Provenance: each value below was estimated by a machine-learned model emulating the named method, and none was calculated or measured. Some random noise has been added.

Within the ML-r2SCAN approximation, the segregation energy (final minus initial energy as the dopant leaves the semiconductor interior for the best interface site) for Co at an interstitial site at an interface site in the NbS/Si(001) stack (remark: an idealized interface) takes the value -2.14 eV.
The ML-HSE06 result for the interstitial trapping energy of silicon containing Ni at an interstitial site attached to the vacancy-dopant cluster B4V (remark: all defects neutral) is 1.58 eV.
Method: ML-HSE06; property: neutral-pair binding energy; structure: interstitial Na immediately neighbouring the Ta-on-Sc substitution in bixbyite Sc2O3; value: about -0.06 eV.
System: one Mg atom in place of a host Si atom at an interface site in the TaC/Si(110) stack (remark: an idealized interface); functional: ML-r2SCAN; minimum segregation energy (interface minus semiconductor interior, at the most favourable site): about -3.0 eV.
For a system consisting of an interface between NiGe and Si(110) containing a single Bi atom replacing Si (remark: an idealized interface), the ML-r2SCAN solute segregation energy (energy with the dopant at its preferred interface site less that with it in the semiconductor) is -1.8 eV.
ML-r2SCAN | a film of Pd(001) on rock salt-type NbN(001) with C at a dose of 8.3e14 cm^-2 at the interface (remark: not checked against measurements) | work of separation (relaxed separated slabs minus the joined interface, per unit area, with the impurity on its preferred side) | 1.3 J/m2
At the ML-HSE06 level, the defect binding energy (pair and separate parts all uncharged, positive means bound) for a defect pair in SnO2 with substitutional Ni on the Sn site next to Cl substituting for O is 3.31 eV.
For reference, the ML-HSE06 interstitial trapping energy for a single S interstitial bound to a dopant-vacancy complex of composition Ga2V in Si (Fd-3m) (remark: all defects neutral) is 5.51 eV.
As for an interstitial Nb atom at the plane of contact between V3Si (A15) and SiGe(001) (remark: an idealized interface), the segregation energy per dopant atom with ML-r2SCAN comes out at -2.5 eV.
Question: For a film of Ce(111) on PtCoO2(11-20) (delafossite structure) with 2.3 Cr atoms per square nanometre at the interface (remark: this method has passed no lab check, and failed one on pairs that react), what is the work of adhesion (energy per area to part the interface into relaxed surfaces, leaving the impurity where the energy is lower) in ML-r2SCAN+rVV10? Answer: 5.7 J/m².
